Estimates from a network trained on simulations for real and hypothetical materials

Calculations on KNbO3/La0.5Y0.5ScO3 on K0.5Na0.5TaO3(001) with an ML model of a dielectric-dependent hybrid + spin-orbit coupling (remark: this method failed a lab check) yield an electron barrier from the first layer into the second of 3.39 eV. With an ML model of a dielectric-dependent hybrid + spin-orbit coupling, we obtain for the β-Al0.25In0.5Ga1.25O3/β-In0.25Ga1.75O3 heterojunction, coherently strained to (−201)-oriented β-In0.25Ga1.75O3 (remark: this method failed a lab check) an electron barrier from the first layer into the second of -0.06 eV. Calculations on the NaTa0.5Nb0.5O3/Ba0.5Sr0.5ZrO3 heterojunction, coherently strained to (001)-oriented BaSnO3 with an ML model of a dielectric-dependent hybrid + spin-orbit coupling (remark: this method failed a lab check) yield an electron barrier from the first layer into the second of 1.74 eV. Calculations on the LaSc0.75Y0.25O3/NaNbO3 heterojunction, coherently strained to (001)-oriented SrTiO3 with an ML model of a dielectric-dependent hybrid + spin-orbit coupling (remark: this method failed a lab check) yield an electron barrier from the first layer into the second of -3.14 eV. With an ML model of a dielectric-dependent hybrid + spin-orbit coupling, we obtain for the β-Al0.25In0.25Ga1.5O3/β-Al0.75In0.5Ga0.75O3 heterojunction, coherently strained to (001)-oriented β-Al1.5In0.5O3 (remark: this method failed a lab check) an electron barrier from the first layer into the second of 0.04 eV. Calculations on the PbSn0.75Ti0.25O3/La0.5Bi0.5In0.5Lu0.5O3 heterojunction, coherently strained to (001)-oriented SrZrO3 with an ML model of a dielectric-dependent hybrid + spin-orbit coupling (remark: this method failed a lab check) yield an electron barrier from the first layer into the second of 1.01 eV. Calculations on the La0.5Y0.5Al0.75In0.25O3/SrHfO3 heterojunction, coherently strained to (001)-oriented KNbO3 with an ML model of a dielectric-dependent hybrid + spin-orbit coupling (remark: this method failed a lab check) yield an electron barrier from the first layer into the second of -0.57 eV. Calculations on Sr0.5Pb0.5ZrO3/YIn0.75Lu0.25O3 on NdScO3(001) with an ML model of a dielectric-dependent hybrid + spin-orbit coupling (remark: this method failed a lab check) yield an electron barrier from the first layer into the second of 0.48 eV. With an ML model of a dielectric-dependent hybrid + spin-orbit coupling, we obtain for the LaYO3/Ba0.5Ca0.5ZrO3 heterojunction, coherently strained to (001)-oriented BiIn0.5Y0.5O3 (remark: this method failed a lab check) an electron barrier from the first layer into the second of -1.89 eV. Calculations on KTaO3/La0.5Y0.5Sc0.5Lu0.5O3 on BaTiO3(001) with an ML model of a dielectric-dependent hybrid + spin-orbit coupling (remark: this method failed a lab check) yield an electron barrier from the first layer into the second of 3.09 eV. With an ML model of a dielectric-dependent hybrid + spin-orbit coupling, we obtain for β-Al0.25In0.5Ga1.25O3/β-Al0.75Ga1.25O3 on β-Al0.5Ga1.5O3(−201) (remark: this method failed a lab check) an electron barrier from the first layer into the second of 0.71 eV. With an ML model of a dielectric-dependent hybrid + spin-orbit coupling, we obtain for the KTaO3/LaSc0.25Lu0.75O3 heterojunction, coherently strained to (001)-oriented PbSn0.5Ti0.5O3 (remark: this method failed a lab check) an electron barrier from the first layer into the second of 3.17 eV.